Output of a DFT surrogate for real and hypothetical materials (not calculations):

[ML-RPBE] Rh15Sn2Pr6I3 (I4/mmm, tetragonal), (112) face: adsorption energy of S by RPBE = -2.19 eV
[ML-RPBE] SnZr15Te16 (I-42m, tetragonal), (110) face: adsorption energy of OOH by RPBE = 2.13 eV
[an ML model of the study of adsorption in HSE06+D4 (starting from r2SCAN's structures)] NiCoTiHf (F-43m, cubic), (100) face: adsorption energy of CO by HSE06+D4 = -3.10 eV
[ML-RPBE] PdB (Pbca, orthorhombic), (011) face: adsorption energy of OH by RPBE = -0.82 eV
[an ML model of the study of adsorption in HSE06+D4 (starting from r2SCAN's structures)] Ge2CuO6 (C2/c), (110) surface: adsorption energy of OH by HSE06+D4 = 1.78 eV
[ML-r2SCAN meta-GGA] AuMoV2 (P4/nmm, tetragonal), (001) face: adsorption energy of H by r2SCAN = 0.07 eV
[ML-r2SCAN meta-GGA] Pd5Ru3 (Pmm2, orthorhombic), (001) face: adsorption energy of H by r2SCAN = -0.49 eV
[ML-RPBE] Bi3NiY (I4/mmm, tetragonal), (112) face: adsorption energy of CH3 by RPBE = 0.88 eV